tetragonal ordered Sr0.25Ca0.75Co2Sb2 (I-4) / ML-r²SCAN / largest site-resolved magnetic moment: 1.34 μ_B
cubic ordered Mg0.25Zn0.75Se (P-43m), Al(Zn), defect formation energy minimized over growth conditions / ML-r2SCAN with HSE06 band edges (remark: further charges may be stable) / E_form at the VBM (q = 0): 0.91 eV
rhombohedral ordered Ga0.5Al0.5CrO3 (R3) / ML-r2SCAN+U and HSE06 / reflectance in the transparent region below the gap: 0.124
Be6Al6Po12Te4Pd (I-4) / ML-r2SCAN+rVV10 / predicted SOC-corrected minimum direct gap: 0.55 eV
trigonal La8Ge4Bi4AsS8 (P3m1) / ML-r²SCAN / hyperbolic window width: 0.269 eV
cubic NdRhIr6 (Fm-3m) / ML-r²SCAN / stiffness coefficient c44: 180.8 GPa
orthorhombic SrAcON (Pca21) / ML-r2SCAN+SOC / valence-band spin-splitting coefficient α: 0.2841 eV Å
orthorhombic Ag3SeS4 (Pmn21) / ML-r²SCAN / reflectivity at the dip wavelength: 18.1 %
rhombohedral LaAlO3 (R3c) / ML-r²SCAN / index of refraction (n): 2.11
monoclinic Cs3Ho2TcCl12 (P21) / ML-r2SCAN+rVV10 / highest long-wavelength LO phonon frequency ωLO: 340 cm⁻¹
I4/mmm WSi2(001) on top of P213 RuSi(100) / ML-r2SCAN+rVV10 / d_min (film–substrate): 2.29 angstrom
orthorhombic TaNb5InSn (Pmm2) / ML-r²SCAN / visible light transmission (VLT) through a 10 nm film: 19.1 %
rhombohedral Sn3As4 (R-3) / ML-r2SCAN+rVV10 / ratio of bulk to shear moduli (K/G): 1.78
orthorhombic Ti3PdC (Imma) / ML-r²SCAN / spin-orbit-corrected cohesive energy E_coh: 5.91 eV/atom
orthorhombic ordered ScZn3Ga0.5Al4.5 (Imma) / ML-PBEsol / DOS at EF: 0.352 per eV per atom
tetragonal Pd4CuSn4 (I4/mmm) / ML-r²SCAN / ratio of bulk to shear moduli (K/G): 4.28